Learned estimates of DFT results.

BeS in Pmmn, orthorhombic by ML-r²SCAN+rVV10 => shear elastic modulus 45.8 GPa
InGe3N5 in Pna21, orthorhombic by ML-r²SCAN+D4 => shear elastic modulus 76 GPa